Estimated by a model fitted to DFT

We ran ML-predicted HSE06 on a Mg–Co defect pair (Mg_Ga–Co_i) in wurtzite GaN (remark: shallow levels aren't counted) and found that its transition level below conduction band (+1/0) is 1.26 eV.

We ran ML-predicted HSE06 on Ga on Si's site next to interstitial Co in zinc-blende SiGe [F-43m] (an ordered alloy) and found that its binding energy (positive if they attract) (Ga_Si(-1) + Co_i(+1) → Ga_Si–Co_i(0)) is 0.41 eV.

We ran surrogate HSE06 on a Li–H defect pair (Li_Hf–H_i) in ordered Hf0.5Zr0.5O2 [Pc] (long-range-ordered alloy) and found that its binding energy (positive if they attract) (Li_Hf(-1) + H_i(+1) → Li_Hf–H_i(0)) is 1.03 eV.

When vacancy-assisted diffusion of substitutional Na on Ti sites in hcp Ti is calculated with ML-estimated r²SCAN, the migration barrier is 0.89 eV.